Estimated by a model fitted to DFT

crystal; space group; system; functional; remark; result
monoclinic HfO2; P21/c; one Nb atom in place of a host Hf atom as a nearest neighbour of the Nb-on-Hf substitution; surrogate HSE06; shallow levels aren't counted; ε(-1/-2) referenced to the valence band edge 4.8 eV
SiC; F-43m; Lu substituting C and migrating via a C vacancy with charge +3, 3C; surrogate HSE06; -; kinetic barrier to long-range diffusion 6.13 eV